ML-r2SCAN+rVV10 predicts that melt-quenched amorphous In₂₉Ga₇.₈Zn₄.₁O₅₉.₂ (remark: a learned potential made the glass) has a per-atom formation energy of -1.8 eV per atom.
ML-r²SCAN gives a neutral S vacancy in LiNb₃S₆ (lithium niobium sulfide) [P6₃22] (S-rich conditions) an E_form of 3.1 eV.
ML-r2SCAN with HSE06 band edges gives a Ge dopant on a Sb site in Ti₂FePtSb₂ (titanium iron platinum antimonide) [I4̄2d] (remark: further charges may be stable) an acceptor ionization energy (1−/0) of 0.1 eV.
ML-r2SCAN+rVV10 with HSE06 band edges predicts that an YAG(110)/barium zinc fluoride (010) junction has a barrier height for holes going from Y₃Al₅O₁₂ to BaZnF₄ of 2.2 eV.
ML-r2SCAN+rVV10 gives Rb₂Pa₂SnTe₆ (rubidium protactinium tin telluride) [C2/m] an estimated VBM–CBM gap of 0.4 eV.
ML-r2SCAN+rVV10 with HSE06 band edges predicts that ruthenium(101̄0) on a RuGa₂(010) substrate (remark: this method failed a lab check) has an n-type Schottky barrier of 0.8 eV.
an ML model of the study of adsorption in HSE06+D4 (starting from r2SCAN's structures) predicts that the (201̄) facet of Ba₂InFeO₅ (barium indium iron oxide) [C2] has a ΔE_H* (HSE06+D4) of -1.1 eV.
ML-r2SCAN+U gives NiWO4 [P2/c] (remark: without LO-TO splitting) a highest Γ-point phonon frequency of 898 cm^-1.
ML-r²SCAN gives melt-quenched amorphous Al₁₈.₂Ta₁₅.₅O₆₆.₂ (remark: a learned potential made the glass) an estimated gap with tail states of 3.8 eV.
ML-r2SCANh predicts that LiTaO₂ (lithium tantalum oxide) [R32] has a static k value of 14.
ML-r2SCAN+rVV10 predicts that melt-quenched amorphous Hf₁₉.₂Ta₈Zr₄.₈O₆₈ (remark: a learned potential made the glass) has a Young modulus of 135 GPa.
ML-r²SCAN gives the (0001) facet of YFe₆Au₆ intermetallic [P6/mmm] a work function of 4.6 eV.
ML-r²SCAN gives In and Na on each other's sites in Na3In7 [Im-3m] (charge: 0) an antisite pair formation energy (nearby sites) of 0.5 eV.
ML-r2SCAN, quasi-harmonic to first order predicts that Ba₂SrGe₃F₁₈ [R3̄m] has an average linear CTE at 300 K (r2SCAN) of 21 10⁻⁶/K.
ML-r2SCAN+rVV10 gives CaCe₂Te₄ (calcium cerium telluride) [P2/m] an average lattice thermal conductivity κ_L at 300 K without isotope scattering (Boltzmann transport equation, r2SCAN) of 3 W/m·K.
ML-r2SCAN+rVV10 gives ordered HfTi₂Mg₂Nb₂In₀.₅Ga₀.₅ [R3m] a bulk modulus B of 108 GPa.
ML-r²SCAN gives MnAl2B [Pmmn] a bulk modulus B of 113 GPa.
ML-r2SCAN+rVV10 gives melt-quenched amorphous C:H (77 at.% C and 23 at.% H, density 1.898 g/cm³) (remark: a learned potential made the glass) a per-atom formation energy of 0.3 eV per atom.
ML-r2SCAN+U gives the (130) facet of NaPtRhO₄ (sodium platinum rhodium oxide) [Imma] a surface energy γ of 1.5 J m-2.
ML-r2SCAN+rVV10 predicts that Cu2InAlTe2 [P63mc] has an estimated VBM–CBM gap of 0.0 eV.
ML-r²SCAN gives Sr₃Mg₆Ga₂Ag₆Sn₆ [P1] a ΔE_f of -0.3 eV per atom.
ML-r²SCAN gives the (101) facet of Y₇Mg₃Ge₈ (yttrium magnesium germanide) [P2₁] a r2SCAN-calculated fluorine adsorption energy ΔE_F of -3.0 eV.
an ML model of a dielectric-dependent hybrid+SOC predicts that an AgTaS₃/calcium zirconate heterostructure (substrate: NaSbO₃(001)) (remark: this method failed a lab check) has a barrier height for electrons going from AgTaS₃ to CaZrO₃ of 2.4 eV.
ML-r2SCAN and r2SCAN+rVV10 predicts that Ce(O₂)F₂ [P1̄] has a static k value of 10.
ML-r²SCAN gives YScCoNiN4 [Amm2] a bulk modulus B of 181 GPa.
ML-HSE06 gives Mn3MoO6 [R-3] a high-frequency dielectric constant of 6.0.
ML-r²SCAN predicts that Cu₂Ir₆In intermetallic [C2/m] has a bare plasma frequency ω_pl of 3.7 eV.
ML-r2SCAN+rVV10 predicts that YAg₃Se₃ (yttrium silver selenide) [P3̄1m] has a valence-band hole effective mass of 0.6 m0.
ML-r²SCAN predicts that HfTi₂C₃ (hafnium titanium carbide) [P3̄m1] has an electron-phonon resistivity at 300 K of 13 micro-ohm cm.
ML-HSE06 gives a native Ge interstitial in Ge₂SnS₆ [C2/m] (remark: further charges may be stable) a charge-state transition level (0/1+) referenced to the VBM of 1.7 eV.
ML-r2SCAN+rVV10 predicts that the (001) facet of FrCu₃S₂ (francium copper sulfide) [C2/m] has a surface energy γ of 0.4 J m-2.
ML-r²SCAN predicts that Sr as a dilute alloying solute in beta-tungsten has a solution energy E_sol (elemental solute reference) of 6.5 eV.